Machine-learned estimates follow: all values approximate what the named method would give, and none is a calculation or measurement. Some random noise has been added.

The ML-r2SCAN dopant segregation energy (positive if the dopant prefers the semiconductor interior to every interface site) for an extra Li atom between lattice sites at the junction of Lu5Si3 and Si(100) (remark: an idealized interface) is -0.79 eV.
We report the ML-r2SCAN interface segregation energy for one Sc atom in an interstitial position at the boundary between Ge(100) and a film of Mo3Ge (A15) (remark: an idealized interface) as about -2.7 eV.
For one Mn atom in an interstitial position at the interface of Ge(110) with an overlayer of Re (hcp) (remark: an idealized interface), the ML-r2SCAN dopant segregation energy (positive if the dopant prefers the semiconductor interior to every interface site) is -2.8 eV.
Within ML-r2SCAN, the energy of segregation (dopant at the optimal interface site minus dopant in the semiconductor) for the Zr interstitial at the junction of ScRh and SiGe(110) (remark: an idealized interface) comes to -1.9 eV.
This section concerns Be substituting for Si at the LaZn4/Si(100) interface (remark: an idealized interface), whose minimum segregation energy (interface minus semiconductor interior, at the most favourable site) in ML-r2SCAN is -2.1 eV.
The ML-r2SCAN prediction for the bulk-to-interface segregation energy of a substitutional Mg atom in the interfacial region of ZrMo2/Si(110) (remark: an idealized interface) is -2.7 eV.
Property: minimum segregation energy (interface minus semiconductor interior, at the most favourable site); system: Te at a site normally held by Ge located at the Ge(110)/La boundary (remark: an idealized interface); ML-r2SCAN value: -3.4 eV.
Based on ML-r2SCAN, the interface segregation energy (lowest-energy interface site minus semiconductor bulk site) for a substitutional B atom sitting between the ErBi film and the Si(111) surface (remark: an idealized interface) is estimated at -0.6 eV.
What does ML-r2SCAN give for the interface segregation energy of substitutional Be on the Si site at the boundary between Si(110) and a film of Ti (remark: an idealized interface)? -1.7 eV.
Method: ML-r2SCAN; property: segregation energy; structure: a single Zr interstitial at the junction of Pd (fcc) and Si(110) (remark: an idealized interface); value: -3.14 eV.
With the ML-r2SCAN functional, the interfacial segregation energy for the Ag/Si(110) interface with Ti at an interstitial site (remark: an idealized interface) works out to -1.7 eV.
